Approximate values: calculated results with some random noise added.

Estimated hole Schottky barrier for a Nb₄AlC₃(0001)/c-BN(110) stack (remark: this method failed a lab check: a barrier's change between two metals on one substrate) (approximate r2SCAN+rVV10 with HSE06 band edges): 2.75 eV.
Question: For the complex formed by a P antisite on the In site and C replacing P in zinc-blende indium(III) phosphide, what is the trap depth E_c − E_t (+/0) in approximate hybrid DFT (HSE06)? Answer: 0.42 eV.
We report the approximate DFT (r2SCAN) migration barrier along [0 0 1] for migration of the B interstitial in rutile stannic oxide (P4₂/mnm, +3 charge state) as 1.1 eV.
Note that the approximate DFT (r2SCAN) change in the band discontinuities (GaAs minus germanium) for Se substituting for Ge at the interface between GaAs and the Ge(110) substrate (at a coverage of 1.46 × 10¹⁴ atoms cm⁻²) is about 0.4 eV.
For the migration energy (E_m) for three-dimensional transport of diffusion of Ga-site In via Ga vacancies in zinc-blende gallium(III) phosphide (F-43m, -3 charge state) (remark: The r2SCAN search in 216 sites also met a path whose top is at only about 2.1 eV), approximate hybrid DFT (HSE06) yields 2.49 eV.
For B on Al's site next to C on N's site in wurtzite AlN (P63mc), we find the approximate hybrid DFT (HSE06) trap depth E_c − E_t (0/−) to be 3.83 eV.
In approximate hybrid DFT (HSE06), the metastable trap depth E_c − E_t (−/2−) associated with W on Hf's site next to a vacancy of Zr in HfZrO4 (Pc, an ordered alloy) (remark: a level of W_Hf–v_Zr may be missing) is 4.24 eV.
Our approximate PBE0 estimate of the pair binding energy (positive = bound) for Ga_Hf× + Hᵢ• ⇌ (Ga_Hf–Hᵢ)• for the complex formed by a H interstitial defect and Ga replacing Hf in monoclinic HfZrO₄ (hafnium zirconate) (Pc, atomically ordered alloy) is about 0.41 eV.
Next is the complex formed by N replacing O and C replacing O in α-aluminium oxide, where approximate PBE0 puts the trap level E_t − E_v (+/0) at about 3.9 eV.
In the approximate DFT (r2SCAN) description of an interfacial N_Ge or N_Si defect in the Si₀.₅Ge₀.₅/Si(110) heterostructure (at a coverage of 1.19 × 10¹⁴ atoms cm⁻²) (remark: another sort of site lies lower; the alloy is an ordered stand-in), the interface segregation energy with respect to a bulk-like site in Si₀.₅Ge₀.₅ is 0.02 eV.
